{"formula": "ScAl7N8", "sg": "Cm", "case": "(001) surface plane", "xc": "an ML model of the study of adsorption in HSE06 (starting from r²SCAN's structures)", "energy of adsorption of CO from the Heyd–Scuseria–Ernzerhof (HSE06) functional [eV]": -1.23}
{"formula": "TbPd5Ga2", "sg": "I4/mmm", "case": "(001) surface", "xc": "ML-r2SCAN", "adsorption energy E_ads of C at the r2SCAN level [eV]": 3.12}